Surrogate-model predictions

compound  method  remark  interfacial work of separation [J/m2]
MgAl₂O₄(111) covered by Pd(100)  ML-predicted r²SCAN+rVV10  this method failed a lab check: work of separation  2.02
P-6m2 NbN(10-11) on P-3m1 BaMg2Bi2(10-11)  ML-predicted r²SCAN+rVV10  this method failed a lab check: work of separation  1.6
P6/mmm LaZn5(10-10) on P-4m2 AlInP2(112) [zincblende (110)]  ML-predicted r²SCAN+rVV10  this method failed a lab check: work of separation  2.09
Ti₃AlC(100) covered by NiAl(110)  ML-predicted r²SCAN+rVV10  -  3.13